Estimates for ideal, clean interfaces

At the ML-estimated r2SCAN+rVV10 level, hexagonal YB<sub>2</sub>(11-20) with a Cu3Au-type NbIr<sub>3</sub>(100) overlayer shows a work of separation per unit area of 4.39 J m-2. According to ML-estimated r2SCAN+rVV10, Pm-3m ZrRu(110) on P6/mmm MgB2(10-10) has a work of separation per unit area of 4.57 J m-2. At the ML-estimated r2SCAN+rVV10 level, orthorhombic FeP<sub>2</sub>(010) with a cubic LiZn(111) overlayer (remark: this method failed a lab check: work of separation) shows a work of separation per unit area of 1.51 J m-2. According to ML-estimated r2SCAN+rVV10, R-3m Y2C(0001) on P-421c Pd4S(110) has a work of separation per unit area of 3.66 J m-2. According to ML-estimated r2SCAN+rVV10, cubic Li<sub>2</sub>AgSb(100) with an orthorhombic KAs(001) overlayer has a work of separation per unit area of 0.73 J m-2. According to ML-estimated r2SCAN+rVV10, Pbcn Mo2C(010) on I-42d CuGaSe2(101) (remark: this method failed a lab check: work of separation) has a work of separation per unit area of 2.48 J m-2. According to ML-estimated r2SCAN+rVV10, orthorhombic IrSi(010) with a cubic Fe(100) overlayer has a work of separation per unit area of 3.82 J m-2. At the ML-estimated r2SCAN+rVV10 level, NaTaO<sub>3</sub>(120) with a K(110) overlayer (remark: this method failed a lab check: a work of adhesion's change between two substrates) shows an interface separation energy of 0.78 J m-2. At the ML-estimated r2SCAN+rVV10 level, hexagonal K<sub>3</sub>Bi(0001) with an orthorhombic PtSi(100) overlayer (remark: this method failed a lab check: work of separation) shows a work of separation per unit area of 1.13 J m-2. According to ML-estimated r2SCAN+rVV10, P6/mmm CoSn(0001) on R-3m NaScO2(0001) (remark: this method failed a lab check: work of separation) has a work of separation per unit area of 0.69 J m-2. At the ML-estimated r2SCAN+rVV10 level, rhombohedral TlBiS<sub>2</sub>(10-14) with a tetragonal Bi<sub>2</sub>O<sub>2</sub>Te(103) overlayer shows a work of separation per unit area of 0.74 J m-2. At the ML-estimated r2SCAN+rVV10 level, orthorhombic Sr<sub>2</sub>PdO<sub>3</sub>(101) with a rhombohedral Bi(01-12) overlayer (remark: this method failed a lab check: work of separation) shows a work of separation per unit area of 0.56 J m-2.